A fitted model's guesses.

Task: estimate the ML-HSE06 + SOC result for the Si₁₋ₓGeₓ (x = 0.46875)/Si₁₋ₓGeₓ (x = 0.75) interface, pseudomorphic on GaAs(001) (remark: this method failed a lab check).
Answer: conduction band offset (Si₀.₂₅Ge₀.₇₅ relative to Si₀.₅₃₁₂₅Ge₀.₄₆₈₇₅) 0.3 eV

Task: estimate the ML-HSE06 + SOC result for the CdS/CdSe interface, pseudomorphic on InP(001) (remark: this method failed a lab check).
Answer: conduction band offset (CdSe relative to CdS) -0.1 eV

Q: What does ML-HSE06 + SOC give for the CdTe/CdTe interface, pseudomorphic on ZnTe(001) (remark: this method failed a lab check)?
A: The conduction band offset (second layer relative to the first layer) is 0.0 eV.

Task: estimate the ML-HSE06 + SOC result for In0.5Ga0.5As/In0.0625Ga0.9375As on InP(001) (remark: this method failed a lab check).
Answer: conduction band offset (In₀.₀₆₂₅Ga₀.₉₃₇₅As relative to In₀.₅Ga₀.₅As) 0.1 eV

Q: What does ML-HSE06 + SOC give for the In₀.₈₇₅Al₀.₀₆₂₅Ga₀.₀₆₂₅P/In₀.₁₂₅Al₀.₈₇₅As₀.₆₂₅Sb₀.₃₇₅ interface, pseudomorphic on In₀.₆₈₇₅Ga₀.₃₁₂₅As(001) (remark: this method failed a lab check)?
A: The conduction band offset (In₀.₁₂₅Al₀.₈₇₅As₀.₆₂₅Sb₀.₃₇₅ relative to In₀.₈₇₅Al₀.₀₆₂₅Ga₀.₀₆₂₅P) is 0.6 eV.

Q: What does ML-HSE06 + SOC give for the InₓGa₁₋ₓAs (x = 0.6875)/InAs₁₋ₓPₓ (x = 0.75) interface, pseudomorphic on GaAs(001) (remark: this method failed a lab check)?
A: The conduction band offset (InAs₀.₂₅P₀.₇₅ relative to In₀.₆₈₇₅Ga₀.₃₁₂₅As) is 0.3 eV.

Q: What does ML-HSE06 + SOC give for the AlAs₁₋ₓPₓ (x = 0.0625)/In₀.₆₂₅Al₀.₁₂₅Ga₀.₂₅As₀.₃₇₅P₀.₆₂₅ interface, pseudomorphic on GaAs(001) (remark: this method failed a lab check)?
A: The conduction band offset (In₀.₆₂₅Al₀.₁₂₅Ga₀.₂₅As₀.₃₇₅P₀.₆₂₅ relative to AlAs₀.₉₃₇₅P₀.₀₆₂₅) is -0.2 eV.

Task: estimate the ML-HSE06 + SOC result for the ZnₓCd₁₋ₓSe (x = 0.1875)/Al₀.₆₂₅Ga₀.₃₇₅As₀.₅Sb₀.₅ interface, pseudomorphic on ZnTe(001) (remark: this method failed a lab check).
Answer: conduction band offset (Al₀.₆₂₅Ga₀.₃₇₅As₀.₅Sb₀.₅ relative to Zn₀.₁₈₇₅Cd₀.₈₁₂₅Se) 0.9 eV

Task: estimate the ML-HSE06 + SOC result for the In₀.₆₈₇₅Al₀.₂₅Ga₀.₀₆₂₅As/InₓGa₁₋ₓAs (x = 0.875) interface, pseudomorphic on Ge(110) (remark: this method failed a lab check).
Answer: conduction band offset (In₀.₈₇₅Ga₀.₁₂₅As relative to In₀.₆₈₇₅Al₀.₂₅Ga₀.₀₆₂₅As) -0.3 eV

Task: estimate the ML-HSE06 + SOC result for the Si₁₋ₓGeₓ (x = 0.625)/Si₁₋ₓGeₓ (x = 0.9375) interface, pseudomorphic on GaAs(001) (remark: this method failed a lab check).
Answer: conduction band offset (Si₀.₀₆₂₅Ge₀.₉₃₇₅ relative to Si₀.₃₇₅Ge₀.₆₂₅) 0.2 eV

Q: What does ML-HSE06 + SOC give for the MgS₁₋ₓTeₓ (x = 0.5625)/AlAs₁₋ₓSbₓ (x = 0.9375) interface, pseudomorphic on GaSb(110) (remark: this method failed a lab check)?
A: The conduction band offset (AlAs₀.₀₆₂₅Sb₀.₉₃₇₅ relative to MgS₀.₄₃₇₅Te₀.₅₆₂₅) is 0.2 eV.

Task: estimate the ML-HSE06 + SOC result for the In₀.₄₃₇₅Al₀.₅₆₂₅As₀.₆₂₅P₀.₃₇₅/InₓGa₁₋ₓAs (x = 0.4375) interface, pseudomorphic on Ge(110) (remark: this method failed a lab check).
Answer: conduction band offset (In₀.₄₃₇₅Ga₀.₅₆₂₅As relative to In₀.₄₃₇₅Al₀.₅₆₂₅As₀.₆₂₅P₀.₃₇₅) -0.4 eV

Q: What does ML-HSE06 + SOC give for the In₀.₆₈₇₅Ga₀.₃₁₂₅As₀.₅₆₂₅P₀.₄₃₇₅/AlₓGa₁₋ₓAs (x = 0.4375) interface, pseudomorphic on InP(001) (remark: this method failed a lab check)?
A: The conduction band offset (Al₀.₄₃₇₅Ga₀.₅₆₂₅As relative to In₀.₆₈₇₅Ga₀.₃₁₂₅As₀.₅₆₂₅P₀.₄₃₇₅) is 0.5 eV.

Task: estimate the ML-HSE06 + SOC result for the AlP/MgS₁₋ₓTeₓ (x = 0.125) interface, pseudomorphic on Ge(110) (remark: this method failed a lab check).
Answer: conduction band offset (MgS₀.₈₇₅Te₀.₁₂₅ relative to AlP) 0.5 eV

Task: estimate the ML-HSE06 + SOC result for the In₀.₃₁₂₅Ga₀.₆₈₇₅As₀.₄₃₇₅P₀.₅₆₂₅/Al₀.₈₁₂₅Ga₀.₁₈₇₅As₀.₈₇₅P₀.₁₂₅ interface, pseudomorphic on Ge(110) (remark: this method failed a lab check).
Answer: conduction band offset (Al₀.₈₁₂₅Ga₀.₁₈₇₅As₀.₈₇₅P₀.₁₂₅ relative to In₀.₃₁₂₅Ga₀.₆₈₇₅As₀.₄₃₇₅P₀.₅₆₂₅) 0.1 eV

Task: estimate the ML-HSE06 + SOC result for the In₀.₈₁₂₅Al₀.₁₂₅Ga₀.₀₆₂₅As/In₀.₁₈₇₅Al₀.₈₁₂₅As₀.₇₅Sb₀.₂₅ interface, pseudomorphic on InP₀.₆₂₅Sb₀.₃₇₅(001) (remark: this method failed a lab check).
Answer: conduction band offset (In₀.₁₈₇₅Al₀.₈₁₂₅As₀.₇₅Sb₀.₂₅ relative to In₀.₈₁₂₅Al₀.₁₂₅Ga₀.₀₆₂₅As) 0.9 eV